At the ML-r2SCAN level, monoclinic C14H21NO3 (space group P21) shows a hole polaron binding of 221 meV. At the ML-r2SCAN level, monoclinic Y4N2O2S (space group C2/m) shows a hole polaron binding of 149 meV. According to ML-r2SCAN, orthorhombic Pa2Sr2O7 (space group Imma) has a hole polaron binding of 277 meV. According to ML-r2SCAN, Sr2InO3F (space group P4/nmm) has a hole polaron binding of 228 meV. At the ML-r2SCAN level, triclinic Cr2Na2O7 (space group P-1) shows a hole polaron binding of 334 meV. According to ML-r2SCAN, tetragonal Ag3SbS4 (space group I-42m) has a hole polaron binding of 13 meV. At the ML-r2SCAN level, Ca2LaSbO6 (space group P2) shows a hole polaron binding of 320 meV. At the ML-r2SCAN level, cubic Sn3P4 (space group P-43m) shows a hole polaron binding of 7 meV. According to ML-r2SCAN+rVV10 and r2SCAN, tetragonal Ca4SbAsO (space group I4mm) has a hole polaron binding of 40 meV. At the ML-r2SCAN level, tetragonal AlInCuTe4Rh (space group I-4) shows a hole polaron binding of 7 meV. At the ML-r2SCAN level, cubic MoZrAg6S8 (space group F-43m) shows a hole polaron binding of 12 meV. At the ML-r2SCAN level, trigonal Ag2MgSrP2 (space group P-3m1) shows a hole polaron binding of 15 meV.